Estimates for ideal, clean interfaces

## P6/mmm LaGa2(10-11) on Pm-3m CsCl(110)
ML-predicted r²SCAN+rVV10 results
remark: this method failed a lab check: work of separation
separation work: 0.61 J m⁻²

## cubic BaNbO₃ (100)/cubic KTaO₃ (100)
ML-predicted r²SCAN+rVV10 results
remark: this method failed a lab check: work of separation
separation work: 1.36 J m⁻²

## β-Ta₂N (0001)/α-Ga (001)
ML-predicted r²SCAN+rVV10 results
separation work: 3.62 J m⁻²

## cubic V₃Sb (100)/hexagonal Nb₃Se₄ (112̄0)
ML-predicted r²SCAN+rVV10 results
separation work: 1.79 J m⁻²

## orthorhombic Ti₃B₄ (001)/cubic CoSi₂ (110)
ML-predicted r²SCAN+rVV10 results
separation work: 3.7 J m⁻²

## cubic NdSe (100)/tetragonal BaNb₄O₆ (001)
ML-predicted r²SCAN+rVV10 results
separation work: 2.08 J m⁻²

## cubic ScPt₃ (100)/trigonal HfTe₂ (0001)
ML-predicted r²SCAN+rVV10 results
separation work: 1.42 J m⁻²

## pyrochlore Bi₂Ir₂O₇ (110)/B2 TbMg (110)
ML-predicted r²SCAN+rVV10 results
separation work: 4.67 J m⁻²

## Pnma NiSi(111) on Pnma Ca2Ge(011)
ML-predicted r²SCAN+rVV10 results
remark: this method failed a lab check: work of separation
separation work: 2.06 J m⁻²

## tetragonal WSi₂ (001)/orthorhombic BaSi₂O₅ (100)
ML-predicted r²SCAN+rVV10 results
remark: this method failed a lab check: work of separation
separation work: 0.29 J m⁻²

## orthorhombic Cu₂GeTe₃ (010)/cubic MgSe (100)
ML-predicted r²SCAN+rVV10 results
remark: this method failed a lab check: work of separation
separation work: 0.28 J m⁻²

## MoSi2-type TaNi₂ (001)/cubic PbSe (111)
ML-predicted r²SCAN+rVV10 results
remark: this method failed a lab check: work of separation
separation work: 1.43 J m⁻²

## P63/mmc Zr(10-10) on R-3m YOF(0001)
ML-predicted r²SCAN+rVV10 results
remark: this method failed a lab check: work of separation
separation work: 1.01 J m⁻²

## orthorhombic W₂C (101)/tetragonal CuAu (110)
ML-predicted r²SCAN+rVV10 results
separation work: 3.61 J m⁻²

## Pt₃Sn (111) on a Sb₂O₃ (100) (valentinite type) substrate
ML-predicted r²SCAN+rVV10 results
remark: this method failed a lab check: a work of adhesion's change between two substrates
ideal work of separation (W_sep): 0.74 J m⁻²

## pyrite-type PdAs₂ (100)/L12 ThRh₃ (110)
ML-predicted r²SCAN+rVV10 results
separation work: 3.31 J m⁻²

## P63/mcm Sc5Ge3(0001) on I222 Ag2BaSnS4(100)
ML-predicted r²SCAN+rVV10 results
remark: this method failed a lab check: work of separation
separation work: 2.24 J m⁻²

## HfO₂ (010) [Pbca]/orthorhombic BaBr₂ (100)
ML-predicted r²SCAN+rVV10 results
separation work: 1.24 J m⁻²

## Sn (100) on a PdSi (111) (MnP type) substrate
ML-predicted r²SCAN+rVV10 results
remark: this method has passed no lab check, and failed one on pairs that react
ideal work of separation (W_sep): 1.54 J m⁻²

## trigonal TiTe₂ (0001)/rhombohedral Al₆Ge₅ (112̄0)
ML-predicted r²SCAN+rVV10 results
remark: this method failed a lab check: work of separation
separation work: 0.72 J m⁻²

## cubic TiRu (110)/orthorhombic Nb₃B₄ (001)
ML-predicted r²SCAN+rVV10 results
separation work: 4.46 J m⁻²

## bcc Ta (111)/hexagonal HfB₂ (101̄1)
ML-predicted r²SCAN+rVV10 results
separation work: 4.14 J m⁻²

## Fm-3m Yb(100) on P-6m2 ZrTe(10-10)
ML-predicted r²SCAN+rVV10 results
separation work: 1.63 J m⁻²

## R-3m KTbS2(10-14) on Fm-3m Li2Se(110)
ML-predicted r²SCAN+rVV10 results
separation work: 0.55 J m⁻²

## Pm-3m SrHg(100) on Fddd TiGe2(111)
ML-predicted r²SCAN+rVV10 results
separation work: 1.93 J m⁻²

## hexagonal PdTe (101̄1)/bcc Ta (110)
ML-predicted r²SCAN+rVV10 results
separation work: 3.05 J m⁻²

## orthorhombic YGe₃ (010)/cubic V₃Sn (100)
ML-predicted r²SCAN+rVV10 results
separation work: 3.2 J m⁻²

## Pm-3m SrMg(100) on R-3m B13C2(01-15)
ML-predicted r²SCAN+rVV10 results
separation work: 3.38 J m⁻²

## cubic Ir (111)/orthorhombic PdF₄ (100)
ML-predicted r²SCAN+rVV10 results
remark: this method failed a lab check: work of separation
separation work: 3.22 J m⁻²

## CaCu5-type ThIr₅ (0001)/trigonal CaMg₂Sb₂ (0001)
ML-predicted r²SCAN+rVV10 results
remark: this method failed a lab check: work of separation
separation work: 3.14 J m⁻²

## cubic Fe (110)/cubic LaMg₂ (100)
ML-predicted r²SCAN+rVV10 results
separation work: 2.75 J m⁻²

## cubic ScPt (111)/rock-salt TbAs (100)
ML-predicted r²SCAN+rVV10 results
separation work: 1.85 J m⁻²